Crystal  Space group  System  Theory  Ionization potential [eV]
Ba₄Zr₃TeO₁₂(111) slab  C2/c  -  ML-r2SCAN meta-GGA  4.08
Al₂CrSiTeS₈(0001) slab  R3̄  -  ML-r²SCAN+rVV10  6.06
Li6MgO4  P42/nmc  (001) surface  ML-r2SCAN meta-GGA  4.16
Ca₂AgGaO₄(210) slab  P4/mmm  -  ML-r2SCAN meta-GGA  4.36